formula	space group	theory	result
rhombohedral CsK4Rb4Ag9Sb6	R-3m	ML-r2SCAN+rVV10	predicted least direct gap with spin-orbit coupling 1.26 eV
monoclinic CuPd2RuPt8	C2/m	ML-r²SCAN	Debye temperature 288 K